Estimates, from a fitted model

For each compound: ML-estimated volume per atom [Å³]; ML-estimated Debye characteristic temperature [kelvins]; ML-estimated melting point T_m [K]; ML-estimated bulk modulus B [GPa]; ML-estimated thermal conductivity [W m⁻¹ K⁻¹]
NaH6C3N4Cl | 11.3 300 470 15 1.8
Sr3Ga3Ge2IO14 | 14.0 390 1600 90 1.3
Na2Cd2S3O12 | 12.6 370 1100 47 1.9
Mn4P3H4NO12 | 10.8 470 1100 73 2.0
SrZnO2F4 | 13.9 310 870 50 1.4
Ti0.3V0.7C | 9.5 940 2900 270 29
BaCa0.85Sr0.15C2O6 | 13.4 370 1300 58 1.4
Ce3Si2O8I | 15.3 380 2100 110 2.4
Ta2Zn4O9 | 11.5 390 1700 150 3.3
Tm3Si4Pd4 | 17.1 320 1800 140 10
IrPd2 | 14.4 340 1900 240 90
InAg(SnO3)2 | 13.1 390 1600 150 4.5
LiAsH3NO3 | 10.5 360 630 26 1.3
NiO6S2Sr | 13.3 370 1200 56 2.3
BiN (bismuth(III) nitride) | 17.9 240 1000 76 9
Cs2Bi3H3Ru3S4O6 | 19.0 200 970 34 1.1
YH2O2 | 9.8 440 1300 73 5.1
Mg6Te3Cl2O12 (P4_2/mbc) | 14.4 380 1400 60 2.3
H3PdNCl | 12.5 250 530 21 2.1
K0.15Cs2.85As2Cl9 | 31 160 790 13 0.46
MoPd3F12 | 14.1 230 640 27 1.9
In4P4HgS | 25 250 1200 64 3.2
RbYZrO5 | 15.0 450 2000 110 2.7
Tb2Pb2F | 25 180 1400 63 10